Estimates for ideal, clean interfaces

Q: What does surrogate r2SCAN+rVV10 give for TiAl(101) deposited on lithiophosphate-type Li<sub>3</sub>PO<sub>4</sub>(010) (remark: this method failed a lab check: a work of adhesion's change between two substrates)?
A: The work of separation is 0.9 J/m².

Task: estimate the surrogate r2SCAN+rVV10 result for R-3m Y2C(0001) on F-43m ErAuSn(110) (remark: this method failed a lab check: work of separation).
Answer: work of separation 2.4 J/m²

Q: What does surrogate r2SCAN+rVV10 give for P4/mmm FePt(101) on I-42d CuGaS2(103) (remark: this method failed a lab check: work of separation)?
A: The work of separation is 2 J/m².

Q: What does surrogate r2SCAN+rVV10 give for InAs(111)A covered by Sb<sub>2</sub>Te<sub>3</sub>(0001)?
A: The work of separation is 0.4 J/m².

Task: estimate the surrogate r2SCAN+rVV10 result for Pm-3m TiRu(100) on C2/c GdNbO4(110) (remark: this method failed a lab check: work of separation).
Answer: work of separation 2.3 J/m²

Task: estimate the surrogate r2SCAN+rVV10 result for fcc Co(111) covered by Pd<sub>7</sub>Se<sub>4</sub>(010).
Answer: work of separation 2.7 J/m²

Q: What does surrogate r2SCAN+rVV10 give for YbIn(111) covered by NdB<sub>6</sub>(111)?
A: The work of separation is 1.7 J/m².

Q: What does surrogate r2SCAN+rVV10 give for P63mc BeO(10-10) on Pa-3 RuTe2(111)?
A: The work of separation is 0.4 J/m².